Estimated by a model fitted to DFT

ML-estimated HSE06 run on α-Al2O3, extra, interstitial Li atom beside Ti substituting for Al (remark: shallow levels aren't counted) finished: thermodynamic charge transition level (+1/0) from the valence band = 5.41 eV
ML-estimated HSE06 run on polar orthorhombic HfO2 [Pca21], single P atom replacing Hf with the Hf vacancy as its nearest neighbour (remark: shallow levels aren't counted) finished: transition level for +1/0 relative to the VBM = 1.49 eV